Machine-learning estimates, not calculations

θ-Al2O3 [C2/m], As-on-O substitution immediately neighbouring one Hf atom in place of a host Al atom
functional: estimated HSE06
remark: shallow levels aren't counted
transition level above valence band (+2/+1): 1.84 eV

A-La2O3, single C atom replacing O adjacent to an interstitial Be atom
functional: ML-estimated HSE06
remark: shallow levels aren't counted
+2/+1 level, VBM-referenced: 2.83 eV

zinc-blende SiGe, Hf_Ge substitutional defect and a single C interstitial side by side, an ordered alloy
functional: ML-predicted HSE06
remark: shallow levels aren't counted
+1/0 charge-state transition energy above the VBM: 0.15 eV

4H-SiC [P63mc], Al on Si's site next to Au on C's site
functional: ML-HSE06
remark: shallow levels aren't counted
transition level above valence band (+1/0): 0.65 eV

wurtzite AlN [P63mc], As on N's site next to Se on N's site
functional: ML-predicted HSE06
remark: shallow levels aren't counted
transition level for +2/+1 relative to the VBM: 1.07 eV

diamond (C), 1NN complex of the Au-on-C substitution with the K interstitial
functional: estimated HSE06
remark: shallow levels aren't counted
-1/-2 thermodynamic level (from VBM): 4.17 eV

tetragonal GeO2, S on O's site next to interstitial Cr
functional: ML-HSE06
remark: shallow levels aren't counted
position of the +1/0 level above the VBM: 3.27 eV

wurtzite GaN [P63mc], K_Ga-Sc_Ga complex
functional: ML-HSE06
remark: shallow levels aren't counted
+2/+1 ionization level above the VBM: 0.01 eV

HfZrO4 [Pc], nearest-neighbor pair of interstitial Mn and Al replacing a Zr atom, an ordered alloy
functional: surrogate HSE06
remark: shallow levels aren't counted
+3/+2 ionization level above the VBM: 1.99 eV

monoclinic HfO2 [P21/c], Al atom occupying a Hf site paired with a missing Hf atom
functional: ML-estimated HSE06
remark: shallow levels aren't counted
transition level above valence band (-3/-5): 2.46 eV

α-quartz SiO2, Cr_i defect paired with Na substituting for Si at nearest-neighbour distance
functional: ML-estimated HSE06
remark: shallow levels aren't counted
ε(-2/-3) − E_V: 7.21 eV

monoclinic ZrO2 [P21/c], one Ag atom in place of a host Zr atom directly beside interstitial Cr
functional: estimated HSE06
remark: shallow levels aren't counted
transition level above valence band (0/-1): 2.72 eV

silicon, Au occupying one Si site as a nearest neighbour of N at an interstitial site
functional: surrogate HSE06
remark: shallow levels aren't counted
transition level for +1/0 relative to the VBM: 0.13 eV

wurtzite ZnO, Mg on Zn's site next to Re on Zn's site
functional: ML-estimated HSE06
remark: shallow levels aren't counted
(+2/+1) level measured from the valence band maximum: 1.95 eV

zinc-blende InP, complex of Sr on the In sublattice and interstitial Fe at nearest-neighbour separation
functional: estimated HSE06
remark: shallow levels aren't counted
0/-1 charge-state transition energy above the VBM: 1.32 eV

germanium, substitutional Bi on the Ge site immediately neighbouring the Li interstitial
functional: estimated HSE06
remark: shallow levels aren't counted
energy of the +2/0 transition above the valence band top: 0.58 eV